In place of calculations or measurements, all entries below give a machine-learned model's estimate of what the named method would yield. Some random noise has been added.

The predicted relaxed adhesion energy (work per area to split the interface, minimized over which surface keeps the impurity) for Pb(111)/HfGeO4(112) (scheelite structure) with 3.9 atoms/nm² of Cl between film and substrate (remark: this method failed a lab check: a work of adhesion's change between two substrates), using ML-estimated r2SCAN+rVV10, is about 1.36 J/m².
Entry for the Ru(0001)/MgO(001) (rock salt structure) boundary decorated with 12.5 atoms/nm² of S (remark: not checked against measurements): ML-estimated r²SCAN relaxed separation work (lower of the values for leaving the impurity on the film or on the substrate) = about 0.15 J/m².
With exchange and correlation described by ML-estimated r²SCAN, the work of separation (relaxed separated slabs minus the joined interface, per unit area, with the impurity on its preferred side) for Co(0001) in contact with Al-ended V2AlC(0001) (211 MAX structure) across an interface containing 8.0 atoms of Mg per square nanometre (remark: not checked against measurements) is 1.6 J/m².
If ML-estimated r2SCAN+rVV10 is used for Pd(111) bonded to CaO(110) (rock salt structure) with S at a coverage of 0.80 ML in between (remark: this method failed a lab check: a work of adhesion's change between two substrates), the resulting work of separation (relaxed, with the impurity staying on whichever surface gives the lower energy) is about 1.3 J/m².
ML-estimated r2SCAN+rVV10 relaxed separation energy per unit area for Ir(111) on TiN(110) (rock salt structure) with 10.3 S atoms per square nanometre between them (remark: this method has passed no lab check, and failed one on pairs that react): 2.3 J/m².
Result for Rh(111) deposited over 1.0e15 atoms/cm² of F on TiN(001) (rock salt structure) (remark: this method has passed no lab check, and failed one on pairs that react), ML-estimated r2SCAN+rVV10 level, relaxed separation work (lower of the values for leaving the impurity on the film or on the substrate): about 0.88 J/m².
For NaCl(110) (rock salt structure) covered first with F at a dose of 6.1e14 cm^-2 and then with Mo(110) (remark: this method failed a lab check: a work of adhesion's change between two substrates), ML-estimated r2SCAN+rVV10 gives the relaxed work of separation (cost per unit area of detaching the film, with the impurity on the more favourable face) as 0.7 J/m².
The ML-estimated r²SCAN number for the interfacial work of separation (both surfaces relaxed, impurity retained by the one that binds it more strongly) of Y2O3(110) (bixbyite structure) covered first with Ti at 1.10 monolayer coverage and then with Ir(001) (remark: not checked against measurements) is 2.4 J/m².
As for Pb(001) on NiSi(011) (MnP structure) with C at a dose of 7.1e14 cm^-2 between them (remark: this method has passed no lab check, and failed one on pairs that react), the work of adhesion (energy per area to part the interface into relaxed surfaces, leaving the impurity where the energy is lower) with ML-estimated r2SCAN+rVV10 comes out at 0.9 J/m².
Using ML-estimated r2SCAN+rVV10, we find that the work of separation (relaxed, with the impurity staying on whichever surface gives the lower energy) for Sn(100) bonded to TaN(110) (rock salt structure) with 6.1 atoms of B per square nanometre in between (remark: this method has passed no lab check, and failed one on pairs that react) is about 1.3 J/m².
Using ML-estimated r2SCAN+rVV10, we find that the relaxed separation work (lower of the values for leaving the impurity on the film or on the substrate) for the Sr(111)/C-ended WC(0001) (tungsten carbide structure) junction incorporating N at 3.4 atoms per nm² (remark: this method has passed no lab check, and failed one on pairs that react) is 3.29 J/m².
System: Sn(100) on ZrO2(001) (tetragonal zirconia structure) with a sheet density of 3.5e14 F atoms per cm² between them (remark: not checked against measurements); functional: ML-estimated r²SCAN; work of adhesion (energy per area to part the interface into relaxed surfaces, leaving the impurity where the energy is lower): 1.0 J/m².
In ML-estimated r2SCAN+rVV10, the relaxed work of separation (cost per unit area of detaching the film, with the impurity on the more favourable face) associated with CuPd(110) on Sr-ended SrVO3(001) (cubic perovskite structure) with 9.6 S atoms per square nanometre trapped beneath the film (remark: this method has passed no lab check, and failed one on pairs that react) is 1.12 J/m².
The ML-estimated r2SCAN+rVV10 value of the separation energy per unit area (after relaxation, impurity kept on the side that minimizes the energy) for the Ag(111)/Pd2Si(10-11) (Fe2P structure) stack with 2.3 Cr atoms per square nanometre between the layers (remark: this method has passed no lab check, and failed one on pairs that react) is 2.4 J/m².
In the case of Ag(001) on Ta-ended Ta2B(001) (CuAl2 structure) with Cl impurities at 1.2e15 cm⁻² where the two meet (remark: this method has passed no lab check, and failed one on pairs that react), the relaxed separation energy per unit area from ML-estimated r2SCAN+rVV10 is 0.6 J/m².
The short answer is that the ML-estimated r²SCAN work of separation after relaxation for the interface between Ni(001) and HfO2(101) (tetragonal zirconia structure) containing Cl at a coverage of 1/4 ML (remark: not checked against measurements) is about 0.1 J/m².
The table lists the ML-estimated r2SCAN+rVV10 relaxed separation work (lower of the values for leaving the impurity on the film or on the substrate) for Rh(001) on AlF3(10-10) (rhombohedral trifluoride structure) with a sheet density of 4.2e14 C atoms per cm² where the two meet (remark: this method failed a lab check: a work of adhesion's change between two substrates) as 0.02 J/m².
